Hf(0001) coating on Li2CO3(001) (zabuyelite type); ML-r2SCAN+rVV10 (remark: this method failed a lab check); separation work: 0.83 J/m2
Ni(001) coating on NiSi(011) (MnP type); ML-r2SCAN+rVV10 (remark: this method failed a lab check); separation work: 4.10 J/m2